Within ML-DFT-r2SCAN, the Sr2Cd(PO3)2 (20-1) surface [#12] (from the bulk band edges) is found to have an ionization potential of 5.2 eV.
the PtB2S4O16 (100) surface [#122] (from the bulk band edges) was studied in ML-DFT-r2SCAN, where its ionization potential equals 8.0 eV.
Within ML-r2SCAN+rVV10, the (001) surface of CrH16N8O2Cl2 [P-1] (from the bulk band edges) is found to have an ionization potential of 4.8 eV.
the Mg3Si4O10F2 (010) surface [#9] (from the bulk band edges) was studied in ML-r2SCAN+rVV10, where its ionization potential equals 8.2 eV.
the LiAsSeS (110) surface [#6] (from the bulk band edges) was studied in ML-DFT-HSE06, where its ionization potential equals 5.4 eV.
The (11-2) surface of KEr(SO4)2 [P21/c] (from the bulk band edges) was studied in ML-DFT-HSE06 (remark: 4f levels left out), where its ionization potential equals 9.0 eV.
Within ML-DFT-r2SCAN, the KSbO(OH)4 (102) surface [#2] (from the bulk band edges) is found to have an ionization potential of 6.7 eV.
the Cd3TeS2 (100) surface [#43] (from the bulk band edges) was studied in ML-r2SCAN+rVV10, where its ionization potential equals 5.9 eV.
the Nd2SeS2 (103) surface [#11] (from the bulk band edges) was studied in ML-DFT-HSE06 (remark: 4f levels left out), where its ionization potential equals 5.7 eV.
the C6H14N8O2 (11-1) surface [#15] (from the bulk band edges) was studied in ML-DFT-HSE06, where its ionization potential equals 7.0 eV.
The (331) surface of SrIn2O4 [Fd-3m] (from the bulk band edges) was studied in ML-DFT-HSE06, where its ionization potential equals 5.9 eV.
The (0001) surface of Zn4PtO6 [R-3c] (from the bulk band edges) was studied in ML-DFT-r2SCAN, where its ionization potential equals 5.9 eV.
the ordered In0.2Ga0.8As (001) surface [#4] (from the bulk band edges) was studied in ML-DFT-HSE06, where its ionization potential equals 5.1 eV.
Within ML-r2SCAN+U, a (001) slab of rubidium iron fluoride (Rb2FeF5) [#62] (from the bulk band edges) is found to have an ionization potential of 6.3 eV.
A (110) slab of barium strontium tin sulfide (BaSr3SnS5) [#1] (from the bulk band edges) was studied in ML-r2SCAN+rVV10, where its ionization potential equals 4.3 eV.
The (110) surface of Cu2Gd2O5 [Pna21] (from the bulk band edges) was studied in ML-DFT-r2SCAN, where its ionization potential equals 4.4 eV.
Within ML-DFT-HSE06, the AgAlP2O6 (001) surface [#5] (from the bulk band edges) is found to have an ionization potential of 7.0 eV.
Within ML-DFT-HSE06, a (011) slab of technetium phosphide (TcP3) [#62] (from the bulk band edges) is found to have an ionization potential of 5.2 eV.
Within ML-r2SCAN+U, the SiSnO3 (10-17) surface [#148] (from the bulk band edges) is found to have an ionization potential of 5.4 eV.
A (20-1) slab of thallium indium sulfide (TlIn3S5) [#12] (from the bulk band edges) was studied in ML-DFT-HSE06, where its ionization potential equals 6.1 eV.
the ordered RbTe0.5Se1.5 (11-1) surface [#14] (from the bulk band edges) was studied in ML-r2SCAN+rVV10, where its ionization potential equals 4.8 eV.
the KSbF4 (110) surface [#55] (from the bulk band edges) was studied in ML-DFT-r2SCAN, where its ionization potential equals 6.7 eV.
The (10-12) surface of KNbO2 [P63/mmc] (from the bulk band edges) was studied in ML-DFT-HSE06, where its ionization potential equals 2.8 eV.
Within ML-DFT-HSE06, a (10-14) slab of zinc hafnium nitride (ZnHfN2) [#166] (from the bulk band edges) is found to have an ionization potential of 4.8 eV.
Within ML-DFT-HSE06, the Sr7Hf(BO3)6 (31-42) surface [#148] (from the bulk band edges) is found to have an ionization potential of 6.6 eV.
the bismuth oxysulphide (110) surface [#58] (from the bulk band edges) was studied in ML-DFT-r2SCAN, where its ionization potential equals 4.7 eV.
Within ML-DFT-HSE06, a (100) slab of strontium calcium tungsten nitride (SrCa2WN4) [#61] (from the bulk band edges) is found to have an ionization potential of 4.0 eV.
Within ML-DFT-HSE06, a (0001) slab of barium aluminum selenide (Ba7Al2Se9) [#149] (from the bulk band edges) is found to have an ionization potential of 4.3 eV.
A (110) slab of magnesium zirconium oxide (MgZr2O5) [#60] (from the bulk band edges) was studied in ML-DFT-HSE06, where its ionization potential equals 7.8 eV.
Within ML-DFT-r2SCAN, the K2CdBr2F2 (213) surface [#139] (from the bulk band edges) is found to have an ionization potential of 6.4 eV.
The (001) surface of Rb3La(AsO4)2 [P21] (from the bulk band edges) was studied in ML-DFT-r2SCAN, where its ionization potential equals 5.7 eV.
A (0001) slab of manganese palladium oxide (MnPd2O6) [#162] (from the bulk band edges) was studied in ML-DFT-r2SCAN, where its ionization potential equals 8.1 eV.